lutetium digermanate (C2/m, monoclinic) | ML-PBE0 (remark: without LO-TO splitting) | highest optical phonon frequency at Γ 961 1/cm
YInO3/LaScO3 interface grown on La0.5Bi0.5In0.5Y0.5O3(001) | an ML model of a dielectric-dependent hybrid with spin–orbit coupling (remark: this method failed a lab check) | Ec(LaScO3) - Ec(YInO3) 1.33 eV
melt-quenched amorphous SnO2–Al2O3–ZnO (69 mol% SnO2, 17 mol% Al2O3, 14 mol% ZnO) | ML-r²SCAN+rVV10 (remark: a learned potential made the glass) | elastic modulus 137 GPa
KTaO3 (R3c), K on Ta's site, in the growth that favours it most | ML-r²SCAN with HSE06 band edges (remark: further charges may be stable) | midgap formation energy 4.16 eV